Estimates for ideal, clean interfaces

crystal	theory	remark	work per unit area to separate the interface into two free surfaces [J/m^2]
tetragonal Hf3Ge2(100) on top of tetragonal CdAs2(110)	ML-predicted r2SCAN+rVV10	this method failed a lab check: work of separation	2.11
cubic MgAu(111) on top of rhombohedral ZnTiO3(0001)	ML-predicted r2SCAN+rVV10	this method failed a lab check: work of separation	1.92
tetragonal MnGa(001) on top of orthorhombic TaB(111)	ML-predicted r2SCAN+rVV10	-	4.33
trigonal Ta2C(10-10) on top of cubic MgSe2(100)	ML-predicted r2SCAN+rVV10	this method failed a lab check: work of separation	3.42
tetragonal VNi3(001) on top of tetragonal HfH2(101)	ML-predicted r2SCAN+rVV10	-	3.59
P63/mmc Pm(0001) on Cmcm FeAl6(001)	ML-predicted r2SCAN+rVV10	-	2.85
hexagonal Er(0001) on top of hexagonal MnTe(0001)	ML-predicted r2SCAN+rVV10	this method failed a lab check: work of separation	1.81
hexagonal NbN(10-11) on top of monoclinic BiS2(110)	ML-predicted r2SCAN+rVV10	this method failed a lab check: work of separation	3.47
cubic Ta(111) on top of hexagonal YSF(0001)	ML-predicted r2SCAN+rVV10	this method failed a lab check: work of separation	1.41
orthorhombic HfSi2(010) on top of tetragonal TaNi2(112)	ML-predicted r2SCAN+rVV10	-	4.68
orthorhombic Ru5Si3(100) on top of cubic Au(110)	ML-predicted r2SCAN+rVV10	-	2.97
rhombohedral NiCl2(0001) on top of cubic MgO(100)	ML-predicted r2SCAN+rVV10	-	0.41